Neural-network predictions for known or invented materials:

With ML-HSE06 + SOC, we obtain for an InxAl1−xSb (x = 0.75)/InxAl1−xSb (x = 0.4375) heterostructure (substrate: InAs(110)) (remark: this method failed a lab check) an electron barrier from the first layer into the second of 0.26 eV.

With ML-HSE06 + SOC, we obtain for an In0.1875Al0.8125As0.375Sb0.625/Al0.625Ga0.375As0.375Sb0.625 heterostructure (substrate: InP(001)) (remark: this method failed a lab check) an electron barrier from the first layer into the second of 0.11 eV.

With ML-HSE06 + SOC, we obtain for an InP/InxAl1−xAs (x = 0.25) heterostructure (substrate: GaSb(001)) (remark: this method failed a lab check) an electron barrier from the first layer into the second of 0.46 eV.

Calculations on a ZnxCd1−xSe (x = 0.1875)/Al0.25Ga0.75As0.6875Sb0.3125 heterostructure (substrate: GaAs(001)) with ML-HSE06 + SOC (remark: this method failed a lab check) yield an electron barrier from the first layer into the second of 0.85 eV.

With ML-HSE06 + SOC, we obtain for GaN/Cd0.0625Zn0.9375O on Al0.1875Ga0.8125N(10−10) (remark: this method failed a lab check) an electron barrier from the first layer into the second of -0.52 eV.

Calculations on a ZnxMg1−xS (x = 0.375)/Si1−xGex (x = 0.28125) heterostructure (substrate: Si0.5Ge0.5(001)) with ML-HSE06 + SOC (remark: this method failed a lab check) yield an electron barrier from the first layer into the second of -0.48 eV.

With ML-HSE06 + SOC, we obtain for an AlxGa1−xAs (x = 0.1875)/GaP1−xSbx (x = 0.4375) heterostructure (substrate: Ge(110)) (remark: this method failed a lab check) an electron barrier from the first layer into the second of 0.08 eV.

With ML-HSE06 + SOC, we obtain for a Ge1−xSnx (x = 0.03125)/ZnSe heterostructure (substrate: Si(110)) (remark: this method failed a lab check) an electron barrier from the first layer into the second of 0.25 eV.

Calculations on a MgTe/CdxMg1−xTe (x = 0.75) heterostructure (substrate: CdS0.1875Te0.8125(001)) with ML-HSE06 + SOC (remark: this method failed a lab check) yield an electron barrier from the first layer into the second of -0.82 eV.

With ML-HSE06 + SOC, we obtain for In0.5625Al0.0625Ga0.375As/In0.8125Al0.1875P on GaAs0.125Sb0.875(001) (remark: this method failed a lab check) an electron barrier from the first layer into the second of 0.57 eV.

With ML-HSE06 + SOC, we obtain for a MgSe/Al0.3125Ga0.6875P0.6875Sb0.3125 heterostructure (substrate: GaAs(001)) (remark: this method failed a lab check) an electron barrier from the first layer into the second of -0.08 eV.

With ML-HSE06 + SOC, we obtain for an InxGa1−xAs (x = 0.75)/AlxGa1−xAs (x = 0.125) heterostructure (substrate: InSb(001)) (remark: this method failed a lab check) an electron barrier from the first layer into the second of 0.12 eV.

With ML-HSE06 + SOC, we obtain for a GaSb/AlxGa1−xSb (x = 0.125) heterostructure (substrate: In0.25Al0.75Sb(001)) (remark: this method failed a lab check) an electron barrier from the first layer into the second of 0.09 eV.

With ML-HSE06 + SOC, we obtain for a GaAs1−xSbx (x = 0.9375)/AlAs1−xSbx (x = 0.25) heterostructure (substrate: InP(110)) (remark: this method failed a lab check) an electron barrier from the first layer into the second of 0.09 eV.

Calculations on an AlAs/ZnSe heterostructure (substrate: Si0.875Ge0.125(001)) with ML-HSE06 + SOC (remark: this method failed a lab check) yield an electron barrier from the first layer into the second of 0.04 eV.

With ML-HSE06 + SOC, we obtain for a GaSb/InAs1−xPx (x = 0.875) heterostructure (substrate: GaSb(001)) (remark: this method failed a lab check) an electron barrier from the first layer into the second of -0.48 eV.

With ML-HSE06 + SOC, we obtain for an AlxGa1−xSb (x = 0.375)/CdxMg1−xS (x = 0.8125) heterostructure (substrate: GaSb(110)) (remark: this method failed a lab check) an electron barrier from the first layer into the second of -0.93 eV.

Calculations on an In0.0625Al0.9375As0.5625Sb0.4375/GaAs1−xPx (x = 0.375) heterostructure (substrate: In0.125Al0.875As(001)) with ML-HSE06 + SOC (remark: this method failed a lab check) yield an electron barrier from the first layer into the second of -0.05 eV.

Calculations on a GaAs1−xSbx (x = 0.75)/AlxGa1−xP (x = 0.75) heterostructure (substrate: InAs(001)) with ML-HSE06 + SOC (remark: this method failed a lab check) yield an electron barrier from the first layer into the second of -0.20 eV.

With ML-HSE06 + SOC, we obtain for an InAs1−xPx (x = 0.4375)/InAs1−xPx (x = 0.8125) heterostructure (substrate: InP(001)) (remark: this method failed a lab check) an electron barrier from the first layer into the second of 0.18 eV.

With ML-HSE06 + SOC, we obtain for GaAs0.625P0.375/GaAs0.0625P0.9375 on GaAs(001) (remark: this method failed a lab check) an electron barrier from the first layer into the second of -0.17 eV.

With ML-HSE06 + SOC, we obtain for a ZnxCd1−xSe (x = 0.875)/AlxGa1−xP (x = 0.9375) heterostructure (substrate: GaP(001)) (remark: this method failed a lab check) an electron barrier from the first layer into the second of -0.22 eV.

Calculations on an InxGa1−xAs (x = 0.6875)/Zn0.25Cd0.1875Mg0.5625S0.375Se0.625 heterostructure (substrate: GaP(001)) with ML-HSE06 + SOC (remark: this method failed a lab check) yield an electron barrier from the first layer into the second of 0.51 eV.

Calculations on In0.0625Al0.75Ga0.1875Sb/In0.8125Al0.1875As on InP(001) with ML-HSE06 + SOC (remark: this method failed a lab check) yield an electron barrier from the first layer into the second of -0.79 eV.